Estimated by a model fitted to DFT

HfO2 (Pca21), 1NN complex of Ti on the Hf sublattice with the Lu-on-Hf substitution by surrogate HSE06 (remark: shallow levels aren't counted) -> -1/-2 charge-state transition energy above the VBM 3.94 eV
beta-Ga2O3, lithium replacing a gallium atom paired with a tantalum atom occupying a gallium site by ML-estimated HSE06 (remark: shallow levels aren't counted) -> +1/0 level, VBM-referenced 0.91 eV
4H-SiC, Be_Si-Pt_Si complex by ML-estimated HSE06 (remark: shallow levels aren't counted) -> (0/-1) level measured from the valence band maximum 0.88 eV
silicon, nearest-neighbour configuration of substitutional Zn on the Si site and the Mn_i defect by ML-HSE06 (remark: shallow levels aren't counted) -> transition level for +1/0 relative to the VBM 0.43 eV
α-quartz SiO2, Zn on the Si sublattice as a nearest neighbour of a single Zn atom replacing Si by surrogate HSE06 (remark: shallow levels aren't counted) -> transition level above valence band (-2/-3) 4.1 eV
α-Al2O3, single Cl atom replacing O as a nearest neighbour of the As_O substitutional defect by estimated HSE06 (remark: shallow levels aren't counted) -> +4/+3 level, VBM-referenced 1.17 eV